* AlAs (110)–IrGa interface: ML-r2SCAN with HSE06 band edges (remark: this method failed a lab check) n-type SBH 0.90 eV
* diamond (001)–Sc$_{5}$Si$_{3}$ interface: ML-r2SCAN with HSE06 band edges (remark: this method failed a lab check) n-type SBH 3.96 eV
* SiGe (110)–ScPd interface: ML-r2SCAN with HSE06 band edges (remark: this method failed a lab check) n-type SBH 0.52 eV
* c-BN (110)–Na interface: ML-r2SCAN with HSE06 band edges (remark: this method failed a lab check) n-type SBH 1.32 eV
* NbB on F-terminated diamond(001): ML-r2SCAN with HSE06 band edges (remark: this method failed a lab check) n-type SBH 0.94 eV
* ScPt3 on ZnS(001): ML-r2SCAN with HSE06 band edges (remark: this method failed a lab check) n-type SBH 1.08 eV
* Mg2Y on ZnO(000-1): ML-r2SCAN with HSE06 band edges (remark: this method failed a lab check) n-type SBH -0.14 eV
* AlSb (110)–ZrBi interface: ML-r2SCAN with HSE06 band edges (remark: this method failed a lab check) n-type SBH 0.84 eV